ML-r2SCAN+rVV10 with HSE06 band edges gives Fe(110) on TiO2-ended BaTiO3(001) (cubic perovskite structure) an E$_c$ − E$_F$ at the interface of 0.04 eV.

ML-HSE06 gives glassy Si$_{0.14}$As$_{0.2}$S$_{0.66}$ (remark: a learned potential made the glass) a predicted E$_g$ (without band tails) of 3.15 eV.

ML-HSE06 predicts that the Va$_\text{W}$ defect in monoclinic scandium tungsten nitride (ScWN$_3$) in #15 (remark: further charges may be stable) has a (0/1−) defect level above the top of the valence band of 2.41 eV.

ML-r2SCAN predicts that the (2$\bar{1}$0) triclinic RaLaSrRuO$_6$ surface in #2 has an ionization energy of 4.41 eV.

ML-r2SCAN predicts that melt-quenched amorphous cobalt-zirconium-silicon-boron (44 at.% Co, 11 at.% Zr, 23 at.% Si and 22 at.% B) (remark: a learned potential made the glass) has a formation energy of -0.30 eV per atom.

ML-r2SCAN gives tetragonal Na$_2$Al$_4$CuSiSn in #123 a predicted band gap of 0.00 eV.

ML-r2SCAN+rVV10 gives C15H13AgN8O3 in P-1 a predicted band gap of 2.31 eV.

ML-r2SCAN gives melt-quenched amorphous Co$_{0.58}$Al$_{0.27}$B$_{0.15}$ (remark: a learned potential made the glass) a formation energy of -0.13 eV per atom.

ML-r2SCAN gives orthorhombic YS$_2$ (yttrium disulfide) in #62 a high-frequency dielectric constant of 7.98.

ML-r2SCAN gives orthorhombic hafnium scandium silicide (HfSc$_3$Si$_8$) in #70 a mean linear CTE at room temperature of 10.3 ppm/K.

ML-r2SCAN gives cubic barium bismuth aluminum oxide (Ba$_2$BiAlO$_6$) in #225 (T = 300 K) a κ$_L$ (isotopically pure) of 5.8 W/(m·K).

ML-r2SCAN predicts that monoclinic AgHgPS$_3$ in #9 has an average electron effective mass of 0.41 mₑ.

ML-r2SCAN with HSE06 band edges predicts that the Mg$_\text{Na}$ defect in triclinic potassium sodium molybdenum oxide (K$_5$Na$_3$Mo$_4$O$_{16}$) in #1 (growth conditions giving the lowest defect formation energy) (remark: further charges may be stable) has a formation energy (E$_F$ = E$_g$/2) of -0.68 eV.

ML-HSE06 predicts that Te on Sb's site in Nb2Ir2GaSb in I-42d (remark: further charges may be stable) has a (1+/0) defect level above the top of the valence band of 0.97 eV.

ML-r2SCAN with hybrid band edges gives an amorphous Ta$_{0.8}$Si$_{0.2}$O$_{0.36}$N$_{0.83}$ gate dielectric on 1L MoS$_2$ (remark: a learned potential made the glass; this method failed a lab check) a conduction band offset (CBO, barrier for electrons) of 0.91 eV.

ML-r2SCAN predicts that trigonal tungsten manganese nitride (W$_3$Mn$_3$N$_2$) in #150 has a shear modulus G of 118 GPa.

ML-r2SCAN with HSE06 band edges predicts that the N$_\text{O}$ defect in monoclinic InPO$_4$ (indium(III) phosphate) in #13 (remark: further charges may be stable) has a (0/1−) defect level above the top of the valence band of 2.47 eV.

ML-r2SCAN+rVV10 gives Na(110) on IrO$_2$(100) (remark: this method failed a lab check) an ideal work of separation (W$_{sep}$) of 2.58 J/m².

ML-r2SCAN+rVV10 predicts that cubic ZrRh$_3$(110) deposited on cubic InP(110) (remark: this method failed a lab check) has a separation work of 3.51 J/m².

ML-r2SCAN with HSE06 band edges gives WRh3 on Si(001), with segregated Er (remark: this method failed a lab check; 4f levels left out) an E$_c$ − E$_F$ at the interface of 0.50 eV.

ML-HSE06 with spin-orbit coupling predicts that rhombohedral ordered Al$_2$Te$_{1.5}$S$_{1.5}$ in #166 has a predicted band gap of 1.44 eV.

ML-r2SCAN+U predicts that Ba24Sr3Au2O44 in P-42m has a bulk elastic modulus of 74 GPa.

ML-r2SCAN gives the AuSb$_2$/Si(111) interface an interface energy of 0.59 J/m².

an ML model of the study of adsorption in HSE06+D4 (starting from r2SCAN+rVV10's structures) gives the (110) facet of tetragonal silver yttrium sulfide (AgYS$_2$) in #122 a ΔE$_{ads}$ of O (HSE06-D4) of 1.28 eV.

ML-r2SCAN+rVV10 gives BaScAlTe4 in I-4 a formation enthalpy of -1.21 eV per atom.

ML-r2SCAN+rVV10 gives 1L phosphorene on a RuAl(110) electrode an unrelaxed interfacial cleavage energy of 3.83 J/m².

ML-r2SCAN with HSE06 band edges gives the Mg$_\text{Na}$ defect in tetragonal NaLi$_3$SiO$_4$ in #88 (growth conditions giving the lowest defect formation energy) (remark: further charges may be stable) a formation energy (E$_F$ = E$_g$/2) of 0.04 eV.

ML-r2SCAN+rVV10 gives bilayer TaHfTe5 (remark: this method failed a lab check) an interfacial work of separation of 0.361 J/m².

ML-HSE06 gives C on N's site in Ge3N4 in P31c (remark: further charges may be stable) a (0/1−) defect level above the top of the valence band of 2.19 eV.

ML-r2SCAN gives largely disordered PbTi on amorphous Al2O3 with 2 O/nm² between them (remark: a learned potential made the glass) a work of separation with slabs frozen at the interface geometry of 1.85 J/m².

ML-HSE06 + spin-orbit coupling gives the junction between In$_{0.125}$Ga$_{0.875}$As$_{0.1875}$Sb$_{0.8125}$ and In$_{0.0625}$Ga$_{0.9375}$As$_{0.625}$Sb$_{0.375}$, pseudomorphic on GaAs(001) (remark: this method failed a lab check) a valence-band edge of In$_{0.125}$Ga$_{0.875}$As$_{0.1875}$Sb$_{0.8125}$ above that of In$_{0.0625}$Ga$_{0.9375}$As$_{0.625}$Sb$_{0.375}$ of 0.46 eV.

ML-r2SCAN+rVV10 gives glassy Sb$_{0.11}$Se$_{0.51}$S$_{0.38}$ (remark: a learned potential made the glass) a mass density ρ$_m$ of 3.71 g/cm^3.